Output of a DFT surrogate (not simulated directly):

ML-r2SCAN+rVV10 gives C₂₁H₁₇NO [P2₁] a CBM effective mass of 6.4 m_e.